Estimates, from a fitted model

# ML-estimated static relative permittivity
NbLaSr₂O₆, 33
HfLi₄P₂O₉, 9
rhombohedral TaScMg₂O₆ (R3), 17
EuCsF₄, 7.6
CaSr₂Si₂O₇, 9
NbBiNi₂O₆, 25
Ba3Sr2Sb4O15, 17
Be₀.₁Mg₀.₉O, 10